Please note that all values here are machine-learned estimates of the indicated method's results, not actual calculations or measurements. Some random noise has been added.

Using estimated HSE06 hybrid DFT, we find that the pair binding energy for neutral defects (positive = bound) for a niobium–platinum defect pair (Nb_Mg–Ptᵢ) in B1 MgO is about 2.5 eV.
In estimated HSE06 hybrid DFT, the binding energy (positive if they attract) (between neutral defects) associated with the (Cr$_\text{W}$ + F$_\text{i}$) complex in 2H-WS$_{2}$ is 0.7 eV.
In the estimated r2SCAN meta-GGA description of the CuAu(101)/MoO₂(1̄01) (tugarinovite type) interface after the addition of F at a dose of 4.6e14 cm^-2 (remark: not checked against measurements), the relaxed separation work (lower of the values for leaving the impurity on the film or on the substrate) is 0.85 J m⁻².
Property: pairing energy (neutral pair from neutral constituents, energy cost of separating the pair); system: P at the Te position neighboring Na at the Zn position in ZnTe; estimated HSE06 hybrid DFT value: 0.31 eV.
For the Mo_i defect at the buried interface of V₃Sn-covered Si(110) (remark: an idealized interface), we find the estimated r2SCAN meta-GGA best-site segregation energy (interface minus semiconductor interior) to be about -2.3 eV.
Modelling diamond-cubic Ge (Fd-3m) containing a single Mn interstitial attached to a vacancy with three S on neighbouring lattice sites (remark: all defects neutral) with estimated HSE06 hybrid DFT, one finds that the interstitial-to-cluster binding energy is 2.5 eV.
With the estimated HSE06 hybrid DFT functional, the pair binding energy (isolated defects minus complex) for neutral pair from neutral constituents for the complex formed by a substitutional antimony atom and a substitutional gallium atom in diamond-cubic Ge works out to 1.5 eV.
The work of separation (relaxed, with the impurity staying on whichever surface gives the lower energy) that estimated r2SCAN meta-GGA assigns to an interface holding H at a coverage of 0.44 ML between Rh(111) and Si₃N₄(0001) (α-silicon nitride structure) (remark: not checked against measurements) is 1.2 J m⁻².
Property: complex binding energy (positive if bound) for neutral pair from neutral constituents; system: Bi on Si's site next to Sb on Si's site in zinc-blende SiGe (F-43m, an ordered alloy); estimated HSE06 hybrid DFT value: 0.29 eV.
The table lists the estimated HSE06 hybrid DFT binding energy Eb for neutral defects (energy released on pairing) for a V_O-Ba_Ga pair in monoclinic Ga2O3 as 5.0 eV.
The table lists the estimated HSE06 hybrid DFT pairing energy for neutral pair from neutral constituents (> 0 is attractive) for Mg on Hf's site next to Na on Hf's site in HfO2 (Pca21) as 0.3 eV.
For Ti(0001) on LaScO₃(010) (orthorhombic perovskite type) with a sheet density of 8.2e14 S atoms per cm² trapped beneath the film (remark: this method failed a lab check: a work of adhesion's change between two substrates), the estimated r²SCAN+rVV10 relaxed work of separation (cost per unit area of detaching the film, with the impurity on the more favourable face) is 1.6 J m⁻².
Within estimated r2SCAN meta-GGA, the interfacial dopant segregation energy for the As_Si substitutional defect at the junction of Ni₂B and Si(111) (remark: an idealized interface) comes to -1.0 eV.
Q: What is the estimated HSE06 hybrid DFT association energy for neutral pair from neutral constituents (energy cost of separating the pair) for lithium incorporated on the silicon sublattice paired with chromium incorporated on the silicon sublattice (Li$_\text{Si}$–Cr$_\text{Si}$) in β-Si$_{3}$N$_{4}$ (P6$_{3}$/m, #176)? A: 2.4 eV.
